Zn₂Sb₄Te₆Au₉ (C2/m, monoclinic)
functional: ML-r2SCAN
unscreened free-carrier plasma energy ħω_p: 3.4 eV

La₄Pd₃Ge₈ (P-4m2, tetragonal)
functional: ML-r2SCAN+rVV10
unscreened free-carrier plasma energy ħω_p: 3.6 eV

Be₁₃Nb₂Mo (P3, trigonal)
functional: ML-r2SCAN
unscreened free-carrier plasma energy ħω_p: 3.1 eV

Na₂CoAgN (P4mm, tetragonal)
functional: ML-r2SCAN
unscreened free-carrier plasma energy ħω_p: 3.4 eV

Sc₃Os (Fdd2, orthorhombic)
functional: ML-r2SCAN
unscreened free-carrier plasma energy ħω_p: 1.9 eV

Pt₄CuIn₄ (Imm2, orthorhombic)
functional: ML-r2SCAN
unscreened free-carrier plasma energy ħω_p: 5.6 eV

Ba₂AuSn₂ (C2/m, monoclinic)
functional: ML-r2SCAN
unscreened free-carrier plasma energy ħω_p: 2.1 eV

Hf₂Cu₃Zn₂ (C2/m, monoclinic)
functional: ML-r2SCAN
unscreened free-carrier plasma energy ħω_p: 4.0 eV

Pr₂Cr₂Al (Immm, orthorhombic)
functional: ML-r2SCAN
unscreened free-carrier plasma energy ħω_p: 2.3 eV

Hf2Rh3Ge (P63/mmc)
functional: ML-r2SCAN
unscreened free-carrier plasma energy ħω_p: 3.6 eV

DyPdLa (Pnma, orthorhombic)
functional: ML-r2SCAN
unscreened free-carrier plasma energy ħω_p: 2.5 eV

Al₃Zn₃InMo (P4/mmm, tetragonal)
functional: ML-r2SCAN
unscreened free-carrier plasma energy ħω_p: 4.7 eV

Pd3SnIn8 (C2/m)
functional: ML-r2SCAN
unscreened free-carrier plasma energy ħω_p: 5.7 eV

FeRuSb (P-62m, hexagonal)
functional: ML-r2SCAN
unscreened free-carrier plasma energy ħω_p: 2.7 eV

La₃ZrGa₅Au₁₂ (P4/mmm, tetragonal)
functional: ML-r2SCAN
unscreened free-carrier plasma energy ħω_p: 4.3 eV

Pd₃Sc₄Cr (P4/mmm, tetragonal)
functional: ML-r2SCAN
unscreened free-carrier plasma energy ħω_p: 4.4 eV

SrNi₄In₆ (I-42m, tetragonal)
functional: ML-r2SCAN
unscreened free-carrier plasma energy ħω_p: 2.1 eV

Y₂Zn₃Al (P6₃/mmc, hexagonal)
functional: ML-r2SCAN
unscreened free-carrier plasma energy ħω_p: 3.6 eV

La₄NTe₃ (Cmmm, orthorhombic)
functional: ML-r2SCAN+rVV10
unscreened free-carrier plasma energy ħω_p: 2.4 eV

Sc₃Rh₄Zn (R-3m, rhombohedral)
functional: ML-r2SCAN
unscreened free-carrier plasma energy ħω_p: 4.6 eV

Sc₄Ta₉ZnCo₃Hg (R-3m, rhombohedral)
functional: ML-r2SCAN
unscreened free-carrier plasma energy ħω_p: 2.4 eV

Zr₂Cu₂Au₁₅ (R-3m, rhombohedral)
functional: ML-r2SCAN
unscreened free-carrier plasma energy ħω_p: 4.0 eV

Sr3Sc6BN5 (P21/m)
functional: ML-r2SCAN
unscreened free-carrier plasma energy ħω_p: 2.0 eV

La₂Zn₃Ga₉Co (Immm, orthorhombic)
functional: ML-r2SCAN
unscreened free-carrier plasma energy ħω_p: 3.7 eV